Compound	Space group	Method	Formation energy from the elements [eV per atom]
cubic Zr14LiTe14N6	Fm-3m	ML-DFT (r2SCAN)	-1.28